Machine-learning estimates, not calculations

At the ML-predicted HSE06 level, a H–Be defect pair (Hᵢ–Be_Hf) in HfO₂ in Pca2₁ (remark: shallow levels aren't counted) shows a (+2/+1) level relative to the valence band maximum of 0.62 eV.
At the ML-estimated HSE06 level, a Cu–N defect pair (Cuᵢ–N_Si) in 4H-CSi (remark: shallow levels aren't counted) shows a (+1/0) level relative to the valence band maximum of 1.45 eV.